Surrogate-model predictions

alpha-quartz SiO2, substitutional Ge impurity at the Si site next to interstitial N / estimated HSE06 / binding energy (positive if they attract) (Fermi level at mid-gap) 0.27 eV
4H-SiC, interstitial Co next to interstitial Cr / ML-estimated HSE06 / binding energy (positive if they attract) (Co_i(0) + Cr_i(-1) → Co_i–Cr_i(-1)) 1.18 eV
wurtzite AlN (P63mc), Mn on Al's site next to interstitial Li / ML-predicted HSE06 / binding energy (positive if they attract) (Fermi level at the conduction band's bottom) 0.82 eV
monoclinic HfO2 (P21/c), W on Hf's site next to interstitial Li / ML-estimated HSE06 / binding energy (positive if they attract) (W_Hf(0) + Li_i(+1) → W_Hf–Li_i(+1)) 0.15 eV
θ-Al2O3 (C2/m), interstitial Li next to interstitial Na / ML-predicted HSE06 / binding energy (positive if they attract) (Li_i(+1) + Na_i(+1) → Li_i–Na_i(+2)) -0.37 eV
monoclinic ZrO2 (P2_1/c), substitutional Nb impurity at the Zr site next to a substitutional Zn impurity at the Zr site / ML-HSE06 / binding energy (positive if they attract) (Nb_Zr(+1) + Zn_Zr(-1) → Nb_Zr–Zn_Zr(0)) 0.44 eV
Al5Y3O12 (Ia-3d), interstitial Ge diffusion, garnet, q = +2 / ML-r2SCAN / migration barrier 0.99 eV
β-Ga2O3 (C2/m), O antisite on the Ga site next to interstitial Li / ML-predicted HSE06 / binding energy (positive if they attract) (O_Ga(-2) + Li_i(+1) → O_Ga–Li_i(-1)) 2.28 eV